## Mg3TiZn4GaPt2 (space group P-3m1)
ML-DFT (r2SCAN) results
plasma frequency: 3.85 eV

## MoMn2B4 (space group Immm)
ML-DFT (r2SCAN) results
plasma frequency: 4.67 eV

## PuIr₄B₄ (space group P4₂/n, #86)
ML-DFT (r2SCAN) results
plasma frequency: 1.55 eV

## Y₂PdPt₉ (space group P4/mmm, #123)
ML-DFT (r2SCAN) results
plasma frequency: 4.02 eV

## YScAlZn (space group P4mm, #99)
ML-DFT (r2SCAN) results
plasma frequency: 3.39 eV

## Ca₅Si₂Bi (space group I4/mcm, #140)
ML-DFT (r2SCAN) results
plasma frequency: 0.59 eV

## Mg8Te4Ru3Rh9 (space group Pc)
ML-DFT (r2SCAN) results
plasma frequency: 2.99 eV

## Co₂Pt₉Cu (space group P4/mmm, #123)
ML-DFT (r2SCAN) results
plasma frequency: 5.26 eV